IrY2SrO6 in P21/c by ML-PBEsol+U => low-frequency dielectric constant 18.7
MgBaO2 in P4/mmm by ML-PBEsol+U => low-frequency dielectric constant 26.2
MoZnBa2O6 in I4/m by ML-r2SCANh => low-frequency dielectric constant 33.7
ordered Hf0.875Ti0.125O2 in I-4m2 by ML-PBEsol => low-frequency dielectric constant 46.8